Machine-learning estimates, not calculations

| Compound | Case | Functional | Remark | E(0/-1) − E_VBM [eV] |
|---|---|---|---|---|
| 4H-SiC | F replacing a C atom paired with substitutional Sn on the C sublattice | estimated HSE06 | shallow levels aren't counted | 2.84 |